Neural-network predictions for materials that may not exist.

Crystal & Space group & Case & Functional & γ$_{surf}$ [J m-2] \\
\hline
Y9Hf3Pt6W8N18 & Pm & (010) surface & ML-r2SCAN & 1.9 \\